Approximate values from a learned model (not calculations):

ML-r2SCAN with HSE06 band edges run on AlTaO4 (C2/m), interstitial Ta (remark: further charges may be stable) finished: transition level above valence band (+1/0) = 4.6 eV
ML-DD-RSH-CAM run on cubic SrCaS2 (Fd-3m), S vacancy (VS) (remark: further charges may be stable) finished: transition level above valence band (+1/0) = 3.4 eV
ML-r2SCAN+rVV10 with HSE06 band edges run on InAlSb2 (R3m), Si on Al's site (remark: further charges may be stable) finished: transition level above valence band (+1/0) = 1.0 eV
ML-r2SCAN with HSE06 band edges run on hexagonal Li6BeO4 (P6_3mc), O vacancy (VO) (remark: further charges may be stable) finished: transition level above valence band (+1/0) = 3.9 eV
ML-HSE run on orthorhombic Ca2PdO4 (Pbam), Cl at the O position (ClO) (remark: further charges may be stable) finished: transition level above valence band (+1/0) = 1.4 eV
ML-HSE run on AlN (P63mc), Mg on Al's site (remark: further charges may be stable) finished: transition level above valence band (+1/0) = 0.0 eV
ML-HSE run on orthorhombic BaZrS3 (Pnma), La at the Ba position (LaBa) (remark: further charges may be stable) finished: transition level above valence band (+1/0) = 1.8 eV
ML-r2SCAN+rVV10 with HSE06 band edges run on LiLaTe2 (P-421m), interstitial La (remark: further charges may be stable) finished: transition level above valence band (+1/0) = 1.8 eV
ML-r2SCAN with HSE06 band edges run on tetragonal LaPaO4 (I4_1/amd), Pa on the La site (PaLa) (remark: further charges may be stable) finished: transition level above valence band (+1/0) = 3.9 eV
ML-DD-RSH-CAM run on sinoite (Si2ON2), N vacancy (VN) (remark: further charges may be stable) finished: transition level above valence band (+1/0) = 4.0 eV
ML-r2SCAN with HSE06 band edges run on trigonal CsScMo2O8 (P-3m1), Ba at the Cs position (BaCs) (remark: further charges may be stable) finished: transition level above valence band (+1/0) = 4.1 eV
ML-r2SCAN with HSE06 band edges run on hexagonal Sr3Ta6Si4O26 (P-62m), N at the O position (NO) (remark: further charges may be stable) finished: transition level above valence band (+1/0) = 1.4 eV
ML-DD-RSH-CAM run on orthorhombic CuPtPS2 (Cmc2_1), Cu vacancy (VCu) (remark: further charges may be stable) finished: transition level above valence band (+1/0) = 0.0 eV
ML-r2SCAN with HSE06 band edges run on tetragonal Bi2MoO6 (I4_1/acd), Bi self-interstitial (Bi_{i}) (remark: further charges may be stable) finished: transition level above valence band (+1/0) = 2.5 eV
ML-HSE run on monoclinic BiB3S4 (Cc), Bi self-interstitial (Bi_{i}) (remark: further charges may be stable) finished: transition level above valence band (+1/0) = 1.4 eV
ML-HSE run on cubic Al4Bi3As (P-43m), Bi vacancy (VBi) (remark: further charges may be stable) finished: transition level above valence band (+1/0) = 0.4 eV